Estimated by a model fitted to DFT

Crystal	Symmetry	System	Method	Result
4H-SiC	-	Be_Si-S_Si pair	estimated HSE06	complex binding energy, Be_Si(-2) + S_Si(0) → Be_Si–S_Si(-2) 0.54 eV
litharge-type SnO	-	C on O's site next to Sr on Sn's site	estimated HSE06	binding energy associated with C_O(0) + Sr_Sn(0) → C_O–Sr_Sn(0) -0.14 eV
wurtzite GaN	-	lanthanum in place of one gallium atom next to phosphorus substituting for nitrogen	ML-estimated HSE06	charge-conserving binding energy for La_Ga(+1) + P_N(+1) + 2 h⁺ → La_Ga–P_N(+4) 0.77 eV
β-Ga2O3	-	Lu on Ga's site next to interstitial Cr	estimated HSE06	binding energy (positive if they attract) (Lu_Ga(0) + Cr_i(0) → Lu_Ga–Cr_i(0)) 0.18 eV
polar orthorhombic HfO2	-	O interstitial beside Y substituting for Hf	ML-HSE06	charge-neutral pair binding energy 0.74 eV
rock-salt MgO	-	lithium on the magnesium site paired with substitutional zinc on the magnesium sublattice	ML-estimated HSE06	defect-pair binding energy for Li_Mg(-1) + Zn_Mg(+1) → Li_Mg–Zn_Mg(0) 0.58 eV
zinc-blende GaAs	-	first-neighbour pair formed by a single Mn atom replacing Ga and Ta substituting for Ga	estimated HSE06	complex binding energy for total charge -1 0.2 eV
cubic Y2O3	-	nearest-neighbour configuration of one Lu atom in place of a host Y atom and a single O vacancy	surrogate HSE06	binding energy (positive if they attract) (Lu_Y(0) + v_O(+1) → Lu_Y–v_O(+1)) 0.07 eV
hexagonal BN	-	Sn-on-B substitution and O at a site normally held by N side by side	ML-predicted HSE06	neutral-state association energy 4.62 eV
α-Al2O3	-	substitutional Mo on the Al site and the Mg-on-Al substitution on neighbouring sites	ML-predicted HSE06	E_B (neutral) 4.24 eV
rutile GeO2	-	Si_Ge-Cu_i complex	ML-HSE06	binding energy (positive if they attract) (between neutral defects) 0.2 eV
zircon-type HfSiO4	-	nearest-neighbour pair of the Si_Hf substitutional defect and the F interstitial	ML-HSE06	binding energy evaluated at mid-gap 0.58 eV
alpha-quartz SiO2	P3221	Sr at a site normally held by Si and one Sc atom in place of a host Si atom side by side	surrogate HSE06	binding energy (positive if they attract) (Sc_Si(0) + Sr_Si(0) → Sc_Si–Sr_Si(0)) 2.09 eV
silicon	-	Sc_Si-H_i pair	ML-predicted HSE06	neutral-state association energy 1.98 eV
zinc-blende InP	-	single Zn atom replacing In in the first coordination shell of Cr at an interstitial site	ML-predicted HSE06	binding energy (positive if they attract) (Zn_In(-1) + Cr_i(+1) → Zn_In–Cr_i(0)) 0.6 eV
cubic CdTe	-	substitutional iodine on the tellurium sublattice next to a fluorine interstitial	surrogate HSE06	binding energy for all-neutral constituents 1.81 eV